Estimates for ideal, clean interfaces

Formula	Method	Remark	W_sep [J/m²]
V3Ge (110) on a TiS3 (10-1) substrate	ML-predicted r2SCAN+rVV10	this method failed a lab check: work of separation	4.79
Bi4Se3 (0001) on a BeSe (100) substrate	ML-predicted r2SCAN+rVV10	this method failed a lab check: work of separation	0.34